compound & symmetry & system & theory & remark & result \\
\hline
amorphous germanium oxynitride (GeO₁.₆₈₇N₀.₂₀₉) & - & - & ML-r²SCAN & a learned potential made the glass & static dielectric constant 6.69 \\
monolayer ZrSe2 on ZrC(100) & - & - & ML-r²SCAN+rVV10 & - & unrelaxed work of separation 0.80 J/m² \\
Cs2TeSe2 & Cmc21 & - & ML-r²SCAN & - & electronic permittivity by r2SCAN 5.90 \\
trigonal CsTh₂As₃(0001) & P3̄m1 & from the bulk band edges & ML-r²SCAN & - & ionization energy 1.72 eV \\
ReB₂/Si(111) interface & - & - & ML-r²SCAN with HSE06 band edges & this method failed a lab check & electron barrier 0.48 eV \\
rhombohedral KYO₂ & R3̄m & - & ML-r²SCAN and r²SCAN+rVV10 & - & static permittivity 12.7 \\
tetragonal Tl₃MgZrSe₄I & P4₁ & - & ML-HSE06 & - & predicted band gap 1.99 eV \\
Ho2AgIn3 & P3m1 & - & ML-PBEsol & 4f levels left out & predicted band gap 0.00 eV \\